Rough figures, taken from calculations and perturbed at random.

The approximate r2SCAN+rVV10 with HSE06 band edges value of the electron barrier from ScAl3N4 into AgCoO2 for an AgCoO2 (0001)/ScAl3N4 (010) [wurtzite (11-20)] heterostructure is about -0.16 eV.
Within the approximate HSE06 hybrid DFT approximation, the charge-state transition level (6+/4+) under the CBM for C on O's site next to C on O's site in HfO2 (Pca21) (remark: the host may rearrange around C_O–C_O(+6); C_O–C_O(+6) may not be converged; C_O–C_O(+4) may not be converged; a level of C_O–C_O may be missing) takes the value about 4.2 eV.
For the P_Ge–B_Si center in zinc-blende Si0.5Ge0.5 (an ordered alloy) (remark: B_Si–P_Ge(0) can rearrange into a lower defect; B_Si(-1) can rearrange into a lower defect), we find the approximate HSE06 hybrid DFT complex binding energy for neutral defects (> 0 is attractive) to be about 1.80 eV.
The electron SBH shift for B substituting for Si in plane 2 (site 2, 4 Si neighbors) at the a-Ti0.50Si0.50/Si interface, sample 10, according to approximate HSE06 (Ansatz, unrelaxed), is 0.48 eV.
Q: What is the approximate HSE06 + SOC hole barrier from CdS0.9375Se0.0625 into Hg0.625Cd0.375S for CdS0.9375Se0.0625/Hg0.625Cd0.375S on InP(001)? A: about -0.2 eV.
Applied to the F_i–C_N center in hexagonal gallium mononitride (remark: C_N–F_i can rearrange into a lower defect; F_i can rearrange into a lower defect), approximate HSE06 hybrid DFT gives the complex binding energy for C_N^0 + F_i^0 -> (C_N-F_i)^0 (> 0 is attractive) as 2.0 eV.
Note that the approximate r2SCAN+rVV10 with HSE06 band edges hole barrier from AgScO2 into BaBiO3 for an AgScO2 (0001)/BaBiO3 (20-1) heterostructure is about -0.80 eV.
The table lists the approximate r2SCAN (VASP, relaxed, spin orbit: False) electron SBH shift for In for Ge in plane 3 (site 2, with 3 Ge and 1 Si as neighbours) at a contact of amorphous Ni0.50(Si,Ge)0.50 on Si0.5Ge0.5, sample 3 as 0.1 eV.
For vacancy-mediated Ti diffusion on the Ru sublattice in hcp elemental ruthenium (P6_3/mmc), the approximate r2SCAN meta-GGA binding energy between a solute atom and a vacancy (positive if favourable) is about 0.10 eV.
The approximate HSE06 hybrid DFT number for the ΔE_seg (In0.5Al0.5As bulk → interface) of Bi incorporated on the As sublattice at the In0.5Al0.5As-on-In0.5Ga0.5As(001) interface (1.44×10¹⁴ per cm²) is about -0.16 eV.
The short answer is that the approximate r2SCAN (VASP, relaxed) bulk-to-site segregation energy for S_Ge at the a-Ti0.50(Si,Ge)0.50/Si0.5Ge0.5 contact (plane 3, site 6, 1 Ge + 3 Si neighbours, wide sample 1) is about -1.33 eV.
For C migration by the interstitial mechanism in HfO2 (P21/c, monoclinic, charge +4), the upper bound to the energy barrier for 2D migration in the (1 0 0) plane expected from approximate r2SCAN meta-GGA is about 1.6 eV.
Q: What is the approximate HSE06 + SOC bulk-to-site segregation energy for substitutional P on Ge site 3 of plane 3, with 3 Ge and 1 Si nearest neighbors, in sample 3 of an amorphous Ti0.33(Si,Ge)0.67 contact to Si0.5Ge0.5? A: -0.64 eV.
Estimated metastable charge-state transition level (1−/2−) under the CBM for the Va_Sb–Va_Ga center in zinc-blende gallium(III) antimonide (approximate HSE06 hybrid DFT): 0.73 eV.
The predicted bulk-to-site segregation energy for P for Si in the film (site 11, with 8 Ti and 1 Si as neighbours) at a contact of amorphous Ti0.50Si0.50 on Si, sample 14, using approximate HSE06 + SOC, is -1.4 eV.
The table lists the approximate r2SCAN+rVV10 with HSE06 band edges electron barrier from Bi2Te3 into ZrSeS for ZrSeS on Bi2Te3 as 0.11 eV.
With the approximate r2SCAN meta-GGA functional, the charge-state transition level (1−/3−) referenced to the VBM for the Na_i–Mg_Si center in quartz (silicon(IV) oxide) (P3_221) (remark: the host may rearrange around Mg_Si–Na_i(-3); Mg_Si–Na_i(-3) may not be converged; at or just beyond a band edge in HSE06) works out to 7.51 eV.
Going by approximate HSE06 hybrid DFT, the complex binding energy for Fermi level at the host's own trapped hole's level (> 0 is attractive) for Mg on Hf's site next to interstitial H in HfO2 (Pca21) (remark: the host may rearrange around Mg_Hf–H_i(+2); a lower state of Mg_Hf–H_i(+2) may be missing; the host may rearrange around Mg_Hf(+1)) should be about 0.5 eV.
